Estimates, from a fitted model

For each compound: ML-estimated bulk modulus K [GPa]; ML-estimated atomic volume [Å³]; ML-estimated heat of formation [eV/atom]; ML-estimated melting temperature [K]
DyIrSb$_2$ is 109, 22.5, -0.8, 1840
LiF2 is 33.6, 9.82, -2.0, 519
Mg$_{0.98}$Cu$_{0.02}$O$_2$H$_2$ is 40.0, 8.19, -1.9, 1017
PTaO$_4$ is 78, 12.65, -2.8, 1430
Gd$_{0.72}$Y$_{0.28}$Ni$_3$ is 130, 14.61, -0.36, 1601
NaCa$_3$B$_6$F$_{25}$ is 27.0, 12.68, -3.4, 568
Ho$_2$Zr$_2$O$_7$ is 169, 13.05, -3.8, 2556
Ti$_{0.9}$V$_{0.1}$O$_2$ is 202, 10.71, -3.2, 1938